Machine-learning estimates, not calculations

fluorite-type calcium fluoride (Fm-3m), Ge interstitial migration, net charge +4 | estimated HSE06 hybrid DFT | migration barrier: 2.38 eV
2H-tungsten diselenide, complex of a Cl substitutional on Se and a Hf substitutional on W | ML-predicted HSE06 hybrid DFT (remark: shallow levels aren't counted) | acceptor ionization energy (0/-): 0.18 eV
c-boron nitride, complex of a Zn substitutional on B and a B self-interstitial | surrogate HSE06 hybrid DFT (remark: shallow levels aren't counted) | trap level Et − Ev (0/2-): 5.34 eV
monoclinic ZrO2 (P21/c), Cu on Zr's site next to Re on Zr's site | estimated HSE06 hybrid DFT (remark: shallow levels aren't counted) | trap level Et − Ev (2-/3-): 4.29 eV
hexagonal lanthanum oxide (P-3m1), complex of a Sr substitutional on La and interstitial Cr | surrogate HSE06 hybrid DFT (remark: shallow levels aren't counted) | trap level Et − Ev (3+/2+): 1.5 eV
GaN (gallium nitride), complex of a Sb substitutional on Ga and a W substitutional on Ga | ML-predicted HSE06 hybrid DFT | pair binding energy (energy released on pairing) for neutral pair from neutral constituents: 0.56 eV
4H-silicon carbide, complex of a B substitutional on C and a Ta substitutional on Si | ML-HSE06 hybrid DFT | pair binding energy (energy released on pairing) for (B_C–Ta_Si)• from B_C× + Ta_Si•: 0.53 eV
GaAs (gallium arsenide), Fe interstitial migration, net charge 0 | ML-predicted HSE06 hybrid DFT | migration barrier: 0.53 eV
InP (indium phosphide), complex of a F substitutional on P and interstitial Cr | ML-estimated HSE06 hybrid DFT (remark: shallow levels aren't counted) | donor ionization energy (+/0): 0.41 eV
AlAs (aluminum arsenide), complex of a Sn substitutional on Al and a missing Al atom | ML-HSE06 hybrid DFT | pair binding energy (energy released on pairing) for neutral pair from neutral constituents: 1.96 eV
Ge (germanium), Cr interstitial migration, doubly positive | estimated r2SCAN meta-GGA | migration barrier: 0.65 eV
α-Al2O3 (R-3c), Hf on Al's site next to P on O's site | surrogate HSE06 hybrid DFT | pair binding energy (energy released on pairing) for neutral pair from neutral constituents: 4.06 eV
monoclinic HfO2 (P21/c), Mo on Hf's site next to interstitial Na | surrogate HSE06 hybrid DFT | pair binding energy (energy released on pairing) for (Mo_Hf–Na_i)•• from Mo_Hf• + Na_i•: -0.1 eV
bixbyite In2O3 (Ia-3), Ca on In's site next to Zr on In's site | ML-predicted HSE06 hybrid DFT | pair binding energy (energy released on pairing) for Fermi level at the host's own trapped hole's level: 0.01 eV
rhombohedral perovskite lanthanum aluminate, complex of a missing O atom and interstitial Mn | estimated HSE06 hybrid DFT | pair binding energy (energy released on pairing) for (v_O–Mn_i)•••••• from v_O•• + Mn_i••••: -0.85 eV
C-type yttrium oxide, complex of a Ge substitutional on Y and a Zn substitutional on Y | ML-predicted HSE06 hybrid DFT | pair binding energy (energy released on pairing) for neutral pair from neutral constituents: 3.88 eV